At the ML-r2SCAN+rVV10 level, CaRh2S2(103) surface (space group I41/amd) (from the bulk band edges) shows an ionization potential of 4.7 eV. According to ML-r²SCAN, a neutral Sn vacancy in ZrSn (space group P63/mmc) (Sn-rich chemical potentials) has an E_form of 2.7 eV. According to ML-r²SCAN, Mn9Al2GaSnC7(112) surface (space group Cmcm) has a work function of 4.4 eV. According to ML-r2SCAN+rVV10, BiB3O3H6S6 (space group P-1) has an effective mass of electrons of 1.0 m₀.